* intermetallic NbPtZn(303̄2) surface (P6̄2m): ML-r²SCAN specific surface energy 2.00 J/m2
* Co₃MnS₄ (cobalt manganese sulfide) (P4̄3m), (110)-oriented surface: ML-r²SCAN specific surface energy 0.70 J/m2
* Y₈GaAl₇O₂₄ (yttrium gallium aluminum oxide) (P1̄), (203̄)-oriented surface: ML-r²SCAN specific surface energy 1.63 J/m2
* Cd2Ge2As3P (C2), (110) surface: ML-r²SCAN+rVV10 specific surface energy 0.81 J/m2
* MgZnGe₂Ir₄(211) surface (P4̄2₁m): ML-r²SCAN specific surface energy 1.57 J/m2
* Rh₈C (rhodium carbide) (Fm3̄m), (331)-oriented surface: ML-r²SCAN specific surface energy 2.32 J/m2
* ZrTi3Ge10Rh6 (C2/c), (110) surface: ML-r²SCAN specific surface energy 1.35 J/m2
* Hf₂Mg₆In₄Ge₃ (hafnium magnesium indium germanide) (Fdd2), (110)-oriented surface: ML-r²SCAN specific surface energy 0.79 J/m2
* La₇Hf₇Ge₁₄RuPt₁₀(111) surface (P4̄m2): ML-r²SCAN specific surface energy 1.49 J/m2
* ScHfNb₂C₄ (scandium hafnium niobium carbide) (R3m), (101̄4)-oriented surface: ML-r²SCAN specific surface energy 1.65 J/m2
* ZnGa₂GeN₄(120) surface (Pmn2₁): ML-r²SCAN specific surface energy 1.79 J/m2
* ZnCd₃Si₃GeAs₈(101) surface (Pnma): ML-r²SCAN specific surface energy 0.58 J/m2
* Cr₁₀ScP₅S₄(001) surface (P4/mmm): ML-r²SCAN specific surface energy 0.35 J/m2
* K₃TbCl₆ (potassium terbium chloride) (Pbam), (110)-oriented surface: ML-r²SCAN specific surface energy 0.20 J/m2
* Fe2RuIr6 (P-1), (100) surface: ML-r²SCAN specific surface energy 2.75 J/m2
* CaSbS2Br (C2/m), (100) surface: ML-r²SCAN+rVV10 specific surface energy 0.32 J/m2